ML estimates for materials that may not exist

ML-r²SCAN+rVV10 run on Re (0001)/CaO (001) (remark: this method failed a lab check) finished: ideal work of separation = 1.0 J m⁻²
ML-r²SCAN+rVV10 run on Fd-3m ZrW2(111) on Pm-3m KMgH3(100) (remark: this method failed a lab check) finished: ideal work of separation = 1.9 J m⁻²
ML-hybrid DFT (HSE06) run on AsB(100) [F-43m], from the bulk band edges finished: E_vac − E_VBM = 5.3 eV
an ML model of the study of adsorption in HSE06+D4 (starting from r²SCAN+rVV10's structures) run on Cu₂Ga₆InTi₃(312) [I4/mmm] finished: energy of adsorption of CO from the D4-corrected HSE06 hybrid functional = -1.9 eV
ML-r²SCAN+rVV10 run on KScBr4 [Pnna] finished: bulk elastic modulus = 16 GPa
ML-r²SCAN+rVV10 run on LaSe₂Tl [R-3m], temperature: 300 K finished: isotope-pure lattice thermal conductivity (LTC) = 1.3 W/(m K)
ML-DFT (r2SCAN) run on Ba2Co3Ge5Se2 [P4/nmm] finished: predicted energy band gap = 0.0 eV
ML-r²SCAN+rVV10 run on ZnTe (110) [F-43m] with an YCuS₂ (100) [Pnma] overlayer (remark: this method failed a lab check) finished: ideal work of separation = 0.4 J m⁻²
ML-r²SCAN+rVV10 with HSE06 band edges run on AgAl₂PSe₂ [I-4m2], Al-on-Ag antisite defect (Al_Ag) (remark: further charges may be stable) finished: (+1/0) defect level above the top of the valence band = 1.6 eV
ML-DFT (r2SCAN) run on IrLa₂Si₃(20-21) [P6/mmm] finished: work function = 3.5 eV
ML-DFT (r2SCAN) run on GePrTh(102) [P4/nmm] finished: surface energy per unit area = 1.1 J m⁻²
ML-r²SCAN+rVV10 run on ScSe₅(130) [Cmmm] finished: surface energy per unit area = 0.2 J m⁻²
ML-r²SCAN with HSE06 band edges run on SiGe (001) contacted by PdCu (remark: this method failed a lab check) finished: Schottky barrier Φn = 0.7 eV
ML-DFT (r2SCAN) run on scandium in nickel at 600 K finished: grain boundary segregation free energy = -0.9 eV
ML-r²SCAN+rVV10 with HSE06 band edges run on Ta₅B₆ (010) [Cmmm]/La₂SiO₅ (100) [P2₁/c] Schottky contact (remark: this method failed a lab check) finished: Schottky barrier Φn = 2.2 eV
ML-r²SCAN+rVV10 run on TaMoN (001) [P4/nmm] with a Hf (0001) [P6₃/mmc] overlayer, coincidence cell 2 (remark: this method failed a lab check) finished: ideal work of separation = 3.4 J m⁻²